Neural-network predictions for materials that may not exist (not simulated directly):

C12H24BrZnO6 (space group R-3, #148) was studied in ML-r²SCAN+rVV10 shifted to the HSE06 gap, where its efficiency of an ideal solar cell 0.5 μm thick by direct absorption equals 0.0 %.

TaPd5 (space group Cmmm) was studied in ML-r2SCAN, where its wavelength (dip in reflectance) equals 514 nm.